Predictions of a model fitted to DFT for known or invented materials (not calculations)

When triclinic Ag<sub>3</sub>TaF<sub>8</sub> (#1) is calculated with ML-r²SCAN and r²SCAN+rVV10, the static dielectric constant ε<sub>0</sub> is 9.3.
When hexagonal Y<sub>3</sub>MnAlTe<sub>7</sub> (#173) is calculated with ML-r²SCAN and HSE06, the static dielectric constant ε<sub>0</sub> is 17.5.
We ran ML-PBE0 on monoclinic Ba<sub>2</sub>Hf<sub>3</sub>O<sub>8</sub> (#12) and found that its static dielectric constant ε<sub>0</sub> is 15.1.
When hexagonal Tl<sub>3</sub>PO<sub>4</sub> (#173) is calculated with ML-DFT-r2SCAN, the static dielectric constant ε<sub>0</sub> is 12.3.
When LiCoF6 (I-42m) is calculated with ML-DFT-r2SCAN, the static dielectric constant ε<sub>0</sub> is 7.8.
When KTlCu2Br4 (I222) is calculated with ML-r²SCAN and r²SCAN+rVV10, the static dielectric constant ε<sub>0</sub> is 10.4.
We ran ML-DFT-r2SCAN on orthorhombic Sr<sub>2</sub>MgAsP (#36) and found that its static dielectric constant ε<sub>0</sub> is 14.1.
We ran ML-DFT-r2SCAN on triclinic Ca<sub>3</sub>Nb<sub>6</sub>CuNi<sub>2</sub>O<sub>21</sub> (#2) and found that its static dielectric constant ε<sub>0</sub> is 23.1.